Estimates, from a fitted model

# ML-estimated fundamental gap [eV]; ML-estimated thermal conductivity [W/m·K]; ML-estimated volume per atom V₀ [Å³ per atom]; ML-estimated Debye θ [K]; ML-estimated microhardness [GPa]
Ta2Tl3CuS12 is 1.26, 0.99, 23.8, 180, 1.73
ordered AlAs$_{0.875}$P$_{0.125}$ is 2.15, 25.4, 22.3, 400, 6.0
Cs$_{2}$HfPd$_{3}$S$_{6}$ is 1.40, 1.30, 25.5, 170, 2.04
Cs3Bi1.21Sb0.79Br9 is 2.40, 0.240, 38.5, 130, 0.57
Br$_{2}$H$_{2}$NaO$_{9}$V (No. 4) is 3.02, 1.25, 13.06, 300, 2.09
CsSn0.9Ge0.1Br3 is 1.81, 0.472, 38.4, 140, 0.59
Hg$_{0.08}$Cd$_{0.92}$Te is 1.18, 1.86, 33.4, 160, 0.66
Cu$_{6}$Nd$_{5}$O$_{4}$Se$_{7}$ is 2.02, 1.45, 18.32, 250, 3.10
Ca$_{2}$O$_{8}$PtZr$_{2}$ is 2.71, 2.93, 12.44, 460, 9.4
Ba$_{0.4}$Sr$_{0.6}$SiN$_{2}$ (No. 64) is 4.14, 4.01, 14.18, 420, 10.7
SiGeS3 is 2.71, 2.61, 23.2, 250, 1.23
BiSe$_{3}$Tm is 0.60, 0.81, 27.2, 190, 1.57
Hg$_{3}$K$_{2}$S$_{8}$Si$_{2}$ is 2.87, 0.60, 25.1, 180, 1.45
Bi2Mo0.98W0.02O6 is 2.52, 2.07, 13.74, 300, 3.84
RbAgRuS3 (Cmcm) is 0.89, 1.00, 24.0, 180, 1.79
Bi$_{3}$S$_{6}$Y is 1.00, 0.72, 24.7, 210, 1.56
Ag2Cd3(GeS4)2 is 2.36, 0.78, 23.1, 230, 2.12
BeCs$_{2}$Mo$_{3}$O$_{11}$ is 3.44, 1.32, 17.69, 250, 3.49
Hg$_{7}$In$_{2}$S$_{11}$Zn is 1.60, 0.76, 24.3, 170, 1.12
ordered LiAl$_{0.5}$Ga$_{0.5}$Se$_{2}$ is 3.52, 3.62, 22.9, 270, 2.42
AlBeInTe$_{4}$ is 1.74, 2.40, 29.9, 210, 2.52
SrSm4Hf5O17 is 5.24, 1.71, 13.53, 460, 12.6
Ag$_{6}$Cs$_{3}$GeI$_{12}$Rb is 1.85, 0.191, 39.1, 110, 0.78
CsO$_{5}$Sc$_{3}$ is 5.19, 3.53, 14.73, 460, 8.6